Machine-learned estimates follow: all values approximate what the named method would give, and none is a calculation or measurement. Some random noise has been added.

Property: work of separation (relaxed separated slabs minus the joined interface, per unit area, with the impurity on its preferred side); system: Ta(110) bonded to orthorhombic perovskite-type YAlO3(100) with O at 2/3 monolayer coverage in between (remark: this method failed a lab check: a work of adhesion's change between two substrates); surrogate r2SCAN+rVV10 value: about 1.64 J/m².
In this work, the relaxed separation work (lower of the values for leaving the impurity on the film or on the substrate) for VSi-ended A15-type V3Si(001) coated with In(101), with F impurities at 8.3e14 cm⁻² at the boundary (remark: not checked against measurements) at the surrogate r2SCAN level is about 0.6 J/m².
For the relaxed separation energy per unit area of Pb(001) bonded to TiO2-ended cubic perovskite-type SrTiO3(001) with 6.6 atoms of Cl per square nanometre in between (remark: this method failed a lab check: a work of adhesion's change between two substrates), surrogate r2SCAN+rVV10 yields 0.91 J/m2.
Here the relaxed separation work (lower of the values for leaving the impurity on the film or on the substrate) for Ru(0001) on γ-LiAlO2-type LiAlO2(100) with 0.80 ML of Zr between them (remark: this method failed a lab check: a work of adhesion's change between two substrates) is given by surrogate r2SCAN+rVV10 as 1.5 J/m2.
As for an interface holding 2.5 atoms of N per square nanometre between Os(0001) and C54-type TiSi2(010) (remark: this method has passed no lab check, and failed one on pairs that react), the relaxed separation work (lower of the values for leaving the impurity on the film or on the substrate) with surrogate r2SCAN+rVV10 comes out at about 3.7 J/m².
Density functional theory with surrogate r2SCAN puts the interfacial work of separation (both surfaces relaxed, impurity retained by the one that binds it more strongly) for ζ-Fe2N-type W2C(101) covered first with a sheet density of 8.2e14 F atoms per cm² and then with Zn(0001) (remark: not checked against measurements) at about 0.7 J/m².
For W2B(101) (CuAl2 structure) coated with Sb(0001), with 5.9 atoms of S per square nanometre at the boundary (remark: this method has passed no lab check, and failed one on pairs that react), the interfacial work of separation at the surrogate r2SCAN+rVV10 level of theory is 0.76 J/m².
According to surrogate r2SCAN+rVV10, the work of separation (relaxed, with the impurity staying on whichever surface gives the lower energy) for Sn(100) on NbO(110) (niobium monoxide structure) with Cl at 1.12 monolayer coverage trapped beneath the film (remark: this method has passed no lab check, and failed one on pairs that react) equals about 0.7 J/m².
Result for a layer of NiAl(110) on a substrate of ThO2(111) (fluorite structure) with 3.2e14 atoms/cm² of N sandwiched between them (remark: this method failed a lab check: a work of adhesion's change between two substrates), surrogate r2SCAN+rVV10 level, relaxed film-substrate work of separation: about 1.2 J/m².
According to surrogate r2SCAN, the interfacial work of separation (both surfaces relaxed, impurity retained by the one that binds it more strongly) for Ir(001) on Al2O3(100) (β-gallia structure) with 9.2e14 atoms/cm² of C trapped beneath the film (remark: not checked against measurements) equals 0.2 J/m2.
When Ag(001) deposited over Cl at a coverage of 1/2 ML on ζ-Fe2N-type W2C(111) (remark: this method has passed no lab check, and failed one on pairs that react) is treated with surrogate r2SCAN+rVV10, the work of separation is about 0.8 J/m².
